Values estimated by a neural network for materials that may not exist:

ML-r2SCAN+rVV10 run on Be2Mg3Ca7Sb6P2 [P4/nmm, tetragonal] finished: estimated E_g = 0.48 eV